Surrogate-model predictions

crystal & functional & remark & work of separation [J/m²] \\
\hline
P6/mmm CoSn(20-21) on P-3m1 TiSe2(0001) & ML-predicted r2SCAN+rVV10 & - & 0.8 \\
trigonal Ta$_2$N(0001)/trigonal SrGeTeO$_6$(0001) & ML-predicted r2SCAN+rVV10 & this method failed a lab check: work of separation & 0.6 \\
Pm-3m LaMg(110) on Pnma Sr3GeO(100) & ML-predicted r2SCAN+rVV10 & this method failed a lab check: work of separation & 0.7 \\
P42/nmc ZrO2(101) on P-31m InSiTe3(0001) & ML-predicted r2SCAN+rVV10 & - & 0.4 \\
cubic ZrIr$_3$(110)/orthorhombic CaZrO$_3$(100) & ML-predicted r2SCAN+rVV10 & this method failed a lab check: work of separation & 2.4 \\
Cmcm Nb2B3(010) on Fm-3m Pt(110) & ML-predicted r2SCAN+rVV10 & - & 5.7 \\
orthorhombic FeSe$_2$(001)/rhombohedral TeO$_3$(0001) & ML-predicted r2SCAN+rVV10 & - & 2.3 \\
hexagonal YSi$_2$(10-10)/cubic IrAs$_3$(110) & ML-predicted r2SCAN+rVV10 & this method failed a lab check: work of separation & 2 \\
tetragonal LaSF(001)/cubic Ca$_3$SnO(110) & ML-predicted r2SCAN+rVV10 & - & 0.8 \\
film of Cu$_3$Au(111) on KCl(110) & ML-predicted r2SCAN+rVV10 & this method failed a lab check: a work of adhesion's change between two substrates & 0.5 \\
R-3c NaNO3(10-11) on Pnna BiNbO4(010) & ML-predicted r2SCAN+rVV10 & - & 0.4 \\
monoclinic Ni$_3$Sn$_4$(001)/cubic Fe$_3$O$_4$(100) & ML-predicted r2SCAN+rVV10 & - & 1.6 \\
tetragonal Na$_2$HgO$_2$(001)/tetragonal Na$_4$OI$_2$(001) & ML-predicted r2SCAN+rVV10 & - & 0.3 \\
orthorhombic PtSi(011)/monoclinic GdNbO$_4$(010) & ML-predicted r2SCAN+rVV10 & this method failed a lab check: work of separation & 1.1 \\
Be(0001) on Ga2O3(0001) (corundum structure) & ML-predicted r2SCAN+rVV10 & this method failed a lab check: a work of adhesion's change between two substrates & 1.6 \\
hexagonal Cd(0001)/trigonal BaMg$_2$As$_2$(0001) & ML-predicted r2SCAN+rVV10 & this method failed a lab check: work of separation & 0.8 \\